Surrogate-model predictions

{"compound": "ZnTe", "space_group": "F-43m", "system": "interstitial Cd diffusion, zinc-blende, charge +2", "method": "surrogate HSE06", "long-range migration barrier [eV]": 0.55}
{"compound": "HfO2", "system": "W(i) carrying total charge +4, polar orthorhombic", "method": "surrogate HSE06", "kinetic barrier to long-range diffusion [eV]": 2.88}